{"compound": "Au6GeSn2", "space_group": "No. 164", "method": "ML-r²SCAN", "unscreened plasma frequency [eV]": 6.22}
{"compound": "K4NaLiP18", "space_group": "No. 79", "method": "ML-HSEsol", "electronic dielectric constant": 4.75}
{"compound": "MnZn5AgBe3", "space_group": "No. 99", "method": "ML-r²SCAN", "estimated energy gap [eV]": 0.00}
{"compound": "Ac2OSe2", "space_group": "No. 14", "method": "ML-r²SCAN", "electronic dielectric constant": 5.79}
{"compound": "Sr3Mg2Au2N4", "space_group": "P-3m1", "system": "at 300 K", "method": "ML-r²SCAN", "isotopically pure lattice thermal conductivity [W/m-K]": 4.4}
{"compound": "Ta2NbSb", "space_group": "No. 123", "method": "ML-r²SCAN", "elastic shear modulus [GPa]": 87}
{"compound": "Mo2Si4O7(ZrO4)4", "space_group": "No. 2", "method": "ML-HSE06", "electronic dielectric constant": 3.16}
{"compound": "Gd2OS2", "space_group": "No. 14", "method": "ML-r²SCAN", "valence-band hole effective mass [mₑ]": 1.16}
{"compound": "NaAlCr2O8", "space_group": "No. 12", "system": "(023)-oriented surface", "method": "ML-r²SCAN", "γ_surf [J m-2]": 0.43}
{"compound": "La3CoAg3BiPd3Pt9", "space_group": "No. 1", "system": "(010)-oriented surface", "method": "ML-r²SCAN", "γ_surf [J m-2]": 1.27}
{"compound": "GaSb/CdS0.125Se0.875 on GaSb(001)", "method": "ML-HSE06 with spin–orbit coupling", "remark": "this method failed a lab check", "band offset VBM(first layer) − VBM(second layer) [eV]": 1.46}
{"compound": "amorphous Mg–As–Sb–Te (5 at.% Mg, 17 at.% As, 41 at.% Sb and 37 at.% Te)", "method": "ML-r²SCAN+rVV10", "remark": "a learned potential made the glass", "energy of formation [eV per atom]": 0.00}
{"compound": "YbCuBi", "space_group": "No. 186", "method": "ML-r²SCAN", "E_form [eV per atom]": -0.53}
{"compound": "LiBaSiO3(OH)", "space_group": "No. 4", "system": "vacant H site", "method": "ML-r²SCAN with HSE06 band edges", "remark": "further charges may be stable", "ε(0/1-) − Ev [eV]": 1.70}
{"compound": "ordered Cu5Si1.5Ge1.5", "space_group": "No. 97", "method": "ML-PBEsol", "E_form [eV per atom]": 0.00}
{"compound": "WSi2 (110)/HfS2 monolayer junction", "method": "ML-r²SCAN+rVV10", "unrelaxed work of separation W_sep [J m-2]": 0.80}
{"compound": "KRb3MoSe5", "space_group": "No. 164", "method": "ML-r²SCAN+rVV10", "estimated energy gap [eV]": 0.38}
{"compound": "amorphous BLaHfON (19.6 at.% B, 11.8 at.% La, 9.4 at.% Hf, 45.6 at.% O and 13.6 at.% N)", "method": "ML-r²SCAN with HSE06's shift", "remark": "a learned potential made the glass; this method failed a lab check", "estimated optical band gap (Tauc) [eV]": 4.38}
{"compound": "Ca7ZnHf12O32", "space_group": "Cm", "method": "ML-r²SCAN", "elastic shear modulus [GPa]": 48.8}
{"compound": "SrTiO3 (110) deposited on LiO (11-20)", "method": "ML-r²SCAN+rVV10", "remark": "this method failed a lab check", "ideal work of separation [J m-2]": 1.65}
{"compound": "bismuth indate", "space_group": "No. 185", "system": "migration of the Bi vacancy, ion charge: 3, path: the easiest", "method": "ML-r²SCAN on a learned potential's paths", "barrier height for migration [eV]": 2.21}
{"compound": "InTaO4 (010) (wolframite structure)/Ni (001) interface", "method": "ML-r²SCAN+rVV10 with HSE06 band edges", "n-type Schottky barrier height [eV]": 1.78}
{"compound": "ZrScTl5P2S10", "space_group": "P21", "method": "ML-r²SCAN", "remark": "without LO-TO splitting", "highest-frequency Γ mode without LO–TO splitting [1/cm]": 560}
{"compound": "Na2PtO2 (001) with a TiN (100) overlayer", "method": "ML-r²SCAN+rVV10 with HSE06 band edges", "remark": "this method failed a lab check", "n-type Schottky barrier height [eV]": 0.88}
{"compound": "amorphous LaSiCaON (26.1 at.% La, 11.2 at.% Si, 4.1 at.% Ca, 44.5 at.% O and 14.1 at.% N)", "method": "ML-r²SCAN+rVV10", "remark": "a learned potential made the glass", "mass density [g cm⁻³]": 5.34}
{"compound": "Cu3ZnF8", "space_group": "No. 1", "method": "ML-HSE06", "electronic dielectric constant": 2.32}
{"compound": "amorphous tantalum hafnium oxide (Hf/(Ta+Hf) = 0.07)", "method": "ML-r²SCAN+rVV10", "remark": "a learned potential made the glass", "energy of formation [eV per atom]": -3.07}
{"compound": "Lu3ZrGa5", "space_group": "No. 193", "method": "ML-PBEsol", "electron-phonon resistivity at 300 K [μΩ·cm]": 44.7}
{"compound": "Sc6SbAs2P3", "space_group": "No. 12", "method": "ML-r²SCAN", "unscreened plasma frequency [eV]": 2.49}
{"compound": "Sr3CdGa6Ru3S19", "space_group": "No. 8", "method": "ML-r²SCAN", "E_form [eV per atom]": -1.03}
{"compound": "V2CrMoO11", "space_group": "No. 187", "method": "ML-r²SCAN", "mean linear CTE at 300 K [×10⁻⁶ K⁻¹]": 15.2}
{"compound": "NaTa0.75Sb0.25O3/PbTi0.5Ge0.5O3 heterojunction, coherently strained to (001)-oriented Ba0.5Ca0.5Zr0.5Hf0.5O3", "method": "an ML model of a dielectric-dependent hybrid with spin–orbit coupling", "remark": "this method failed a lab check", "band offset VBM(first layer) − VBM(second layer) [eV]": -1.01}